Surrogate-model predictions

Formula  System  Method  Binding energy (positive if they attract) (Li_Hf(-1) + F_i(0) → Li_Hf–F_i(-1)) [eV]
monoclinic HfO2  F–Li defect pair (F_i–Li_Hf)  estimated HSE06  1.65